Surrogate-model predictions

With surrogate HSE06, we obtain for Mo on Hf's site next to Sc on Hf's site in monoclinic HfO2 [P21/c] (remark: shallow levels aren't counted) a (0/-) thermodynamic transition level above the valence band edge of 3.48 eV.